Surrogate-model predictions

* monoclinic HfO2, Ti_Hf-Fe_i complex: surrogate HSE06 (remark: shallow levels aren't counted) transition level above valence band (-1/-2) 5.21 eV